Estimated by a model fitted to DFT

## Fd-3m C(100) on I4/mmm Bi2O2Te(103)
ML-estimated r2SCAN+rVV10 results
W_sep: 2.09 J/m2